Values estimated by a neural network

## GaVSe3(101) surface (space group Pnma)
ML-r2SCAN+rVV10 results
surface energy γ: 0.4 J/m²

## Mg3GaAsSe3 (space group C222_1)
ML-G0W0 with spin-orbit coupling results
estimated VBM–CBM gap: 3.0 eV

## cubic RuTe2(100) on top of triclinic Mg2V2O7(001)
ML-r2SCAN+rVV10 with HSE06 band edges results
valence band offset of RuTe2 with respect to Mg2V2O7: 2.7 eV

## In2SrGeTe2S2 (space group P-1)
ML-r2SCAN+rVV10 results
estimated VBM–CBM gap: 0.7 eV

## Mn10Zn3Mo10Pd9 (space group P6/mmm)
ML-r2SCAN results
shear modulus: 74 GPa

## ZnNaF5 (space group P-1)
ML-r2SCAN+U results
hole effective mass: 4 m0

## K4RuO4 (space group I4/m)
ML-r2SCAN results
m_e*: 27 m0

## amorphous Ge19In11As70
ML-r2SCAN+rVV10 results
remark: a learned potential made the glass
formation energy: 0.0 eV atom⁻¹

## La2PrC18Br27 (space group Cm), C–Br antisite pair, charge: 0
ML-r2SCAN results
total energy change on exchanging the positions of two nearby atoms: 4.0 eV

## tetragonal thulium digermanate
ML-r2SCAN results
remark: without LO-TO splitting
highest optical phonon frequency at Γ: 894 1/cm

## W2Nb5 (space group R-3m)
ML-r2SCAN results
shear modulus: 49 GPa

## junction between PbZrO3 and LaScO3 (substrate: Ca0.5Pb0.5HfO3(001))
an ML model of a dielectric-dependent hybrid + spin-orbit coupling results
remark: this method failed a lab check
conduction band offset of LaScO3 with respect to PbZrO3: 2.0 eV